ML estimates for possibly hypothetical materials (not calculations):

[ML-HSE06+SOC] InAs1−xPx (x = 0.375)/In0.3125Al0.6875As0.875Sb0.125 heterojunction grown on GaAs(001) (remark: this method failed a lab check): VBO (InAs0.625P0.375 relative to In0.3125Al0.6875As0.875Sb0.125) = 0.1 eV
[ML-r2SCAN+rVV10] Ni(001) on a Pt2Si(100) (ThH2 structure) substrate (remark: this method failed a lab check): work of separation = 3.9 J m-2
[ML-r2SCAN+rVV10 with HSE06 band edges] film of TiSi2(001) (Fddd) on tetragonal ZrO2(001) (remark: this method failed a lab check): n-type SBH = 1.2 eV
[ML-DD-RSH-CAM] AgGaO2 (R-3m), Si on Ga's site (remark: further charges may be stable): (0/+) donor level above the valence band = 2.6 eV
[ML-r2SCAN+U+rVV10] orthorhombic Nb7Cu3Pb4 (Immm): predicted energy band gap = 0.0 eV
[ML-r2SCAN] hexagonal S4O2BiSb (P-6m2): bulk modulus = 44 GPa
[ML-r2SCAN with HSE06 band edges] tetragonal Ba4TiSb4 (P42/nmc), Hf replacing Sb (Hf_Sb), at the allowed chemical potentials that minimize its formation energy (remark: further charges may be stable): formation energy (E_F = E_g/2) = 2.7 eV
[ML-r2SCAN+U] orthorhombic CoSnTa2O8 (Cmmm), neutral Ta vacancy (V_Ta), Ta-rich conditions: energy of formation = 14.7 eV
[ML-r2SCAN+rVV10] orthorhombic YbCl2 (Pbcn): bulk modulus = 40 GPa
[ML-r2SCAN+rVV10] tetragonal La2SN (I41/amd), (001) surface plane: surface formation energy = 0.8 J m-2
[an ML model of a dielectric-dependent hybrid+SOC] SrZrxTi1−xO3 (x = 0.25)/BaxSr1−xHfO3 (x = 0.5) heterojunction grown on KNbO3(001) (remark: this method failed a lab check): VBO (SrZr0.25Ti0.75O3 relative to Ba0.5Sr0.5HfO3) = 0.5 eV
[ML-r2SCAN] orthorhombic Sc6Ru5Al (Immm): bulk modulus = 140 GPa
[ML-HSE06] trigonal SrMnIrO6 (P312), Mn vacancy (V_Mn) (remark: further charges may be stable): (0/+) donor level above the valence band = 0.9 eV
[ML-r2SCAN+rVV10] rhombohedral CaNbInTe4 (R3m): bulk modulus = 29 GPa
[ML-r2SCAN] rhombohedral KVF6 (R-3m): m_h = 5 mₑ
[ML-r2SCAN] interface between crystalline Nb3ScC4 and HfO2, interfacial oxygen 7 nm⁻² (remark: a learned potential made the glass; this method failed a lab check): effective metal work function = 3.9 eV